Machine-learning estimates for real and hypothetical materials (not first-principles results)

With ML-r²SCAN+rVV10, we obtain for amorphous hafnium yttrium oxynitride (Hf0.84Y0.16O1.752N0.112) (remark: a learned potential made the glass) a Young's modulus of 147 GPa.

Calculations on amorphous Al79Mo21 oxide with ML-r²SCAN+rVV10 (remark: a learned potential made the glass) yield a Young's modulus of 129 GPa.

Calculations on amorphous Co58Sn42 oxide with ML-r²SCAN+rVV10 (remark: a learned potential made the glass) yield a Young's modulus of 120 GPa.

Calculations on amorphous As26Se27S47 with ML-r²SCAN+rVV10 (remark: a learned potential made the glass) yield a Young's modulus of 12.7 GPa.

With ML-r²SCAN+rVV10, we obtain for a-Si0.68Ta0.26H0.06 (ρ = 2.071 g/cm³) (remark: a learned potential made the glass) a Young's modulus of 124 GPa.

Calculations on Zr0.7C0.24Hf0.06 metallic glass with ML-r²SCAN (remark: a learned potential made the glass; the modulus is about 15% above a fully relaxed glass's) yield a Young's modulus of 103 GPa.

With ML-r²SCAN+rVV10, we obtain for a-Ti0.73Hf0.19Ta0.08O2.04 (remark: a learned potential made the glass) a Young's modulus of 126 GPa.

With ML-r²SCAN+rVV10, we obtain for amorphous Al96Si4 oxynitride with 13% N (remark: a learned potential made the glass) a Young's modulus of 171 GPa.

Calculations on amorphous HfTaTiOx (Hf:Ta:Ti = 63:27:10) with ML-r²SCAN+rVV10 (remark: a learned potential made the glass) yield a Young's modulus of 131 GPa.

With ML-r²SCAN, we obtain for Fe0.7B0.14P0.09Mo0.07 metallic glass (remark: a learned potential made the glass; the modulus is about 15% above a fully relaxed glass's) a Young's modulus of 162 GPa.

Calculations on a-Te0.62In0.19Se0.19 with ML-r²SCAN+rVV10 (remark: a learned potential made the glass) yield a Young's modulus of 22.5 GPa.

Calculations on amorphous aluminum zirconium oxynitride (Al0.71Zr0.29O0.722N0.615) with ML-r²SCAN+rVV10 (remark: a learned potential made the glass) yield a Young's modulus of 170 GPa.

With ML-r²SCAN+rVV10, we obtain for a-Si0.8In0.12W0.08Ox (remark: a learned potential made the glass) a Young's modulus of 60 GPa.

Calculations on a-Se0.65Sb0.18Ge0.17 with ML-r²SCAN+rVV10 (remark: a learned potential made the glass) yield a Young's modulus of 16.3 GPa.

With ML-r²SCAN+rVV10, we obtain for a-Sn0.58Zr0.35La0.07O1.97 (remark: a learned potential made the glass) a Young's modulus of 125 GPa.

Calculations on a-Ge0.45Ga0.32Se0.23 with ML-r²SCAN+rVV10 (remark: a learned potential made the glass) yield a Young's modulus of 71 GPa.